Predictions of a model fitted to DFT for materials that may not exist (not calculations)

## amorphous Si74Al26 oxynitride with 43% N
ML-r2SCAN with HSE06's shift results
remark: a learned potential made the glass; this method failed a lab check
estimated Eg (Tauc): 5.32 eV

## amorphous SiO2–CaO–Li2O (64.9 mol% SiO2, 30.4 mol% CaO, 4.7 mol% Li2O)
ML-r2SCAN with HSE06's shift results
remark: a learned potential made the glass; this method failed a lab check
estimated Eg (Tauc): 6.56 eV

## amorphous ZrO2–La2O3–TiO2–SrO (52.9 mol% ZrO2, 14.9 mol% La2O3, 21.8 mol% TiO2, 10.3 mol% SrO)
ML-r2SCAN with HSE06's shift results
remark: a learned potential made the glass; this method failed a lab check
estimated Eg (Tauc): 4.65 eV

## amorphous La40Y28Cu17Hf15 oxide
ML-r2SCAN with HSE06's shift results
remark: a learned potential made the glass; this method failed a lab check
estimated Eg (Tauc): 4.30 eV